Machine-learning estimates, not calculations

crystal  space group  case  functional  result
zinc-blende SiGe  F-43m  single Be interstitial and C substituting for Ge on neighbouring sites, an ordered alloy  estimated HSE06  binding energy for all-neutral constituents 0.72 eV
monoclinic ZrO2  -  Ba_Zr-Ca_Zr pair  ML-estimated HSE06  binding energy, neutral complex from neutral partners 1.46 eV
β-Ga2O3  -  one Co atom in an interstitial position and Fe occupying one Ga site on neighbouring sites  ML-predicted HSE06  E_B (neutral) 1.14 eV
beta-Si3N4  -  complex of a vacancy on the silicon site and a K_i interstitial  ML-predicted HSE06  reaction energy gain for v_Si(-3) + K_i(+1) → v_Si–K_i(-2) 3.99 eV